Within ML-r²SCAN+rVV10, monoclinic Tl2ZrSe3 (space group P2_1/m) is found to have a DOS effective mass m*_DOS (holes) of 0.5 m_e.